Surrogate-model predictions

Task: estimate the surrogate r2SCAN+rVV10 result for the YB6(110) [Pm-3m]/GdScO3(001) [Pnma] interface (remark: this method failed a lab check: work of separation).
Answer: work of separation per unit area 2.5 J/m^2

Task: estimate the surrogate r2SCAN+rVV10 result for the AgCd2GaS4(010) [Pmn2_1]/AgScSe2(10-10) [P-3m1] interface.
Answer: work of separation per unit area 0.9 J/m^2

Task: estimate the surrogate r2SCAN+rVV10 result for NiAl(110) bonded to Ta-ended ε-TaN-type TaN(0001) (remark: this method has passed no lab check, and failed one on pairs that react).
Answer: interface separation energy 5 J/m^2

Task: estimate the surrogate r2SCAN+rVV10 result for the Ag2SO4(001) [Fddd]/CsS(010) [Immm] interface.
Answer: work of separation per unit area 0.7 J/m^2